Surrogate-model predictions

## CaF2 in Fm-3m, Lu on Ca's site next to N on F's site
ML-estimated hybrid DFT (HSE06) results
pairing energy (isolated defects minus complex) for (Lu_Ca-N_F)[4+] formed from Lu_Ca[+] + N_F[3+]: -1.46 eV

## ceria (cerium(IV) oxide), Cl–In defect pair (Cl_O–In_Ce)
surrogate hybrid DFT (HSE06) results
pairing energy (isolated defects minus complex) for (Cl_O-In_Ce)[2+] formed from Cl_O[+] + In_Ce[+]: 1.36 eV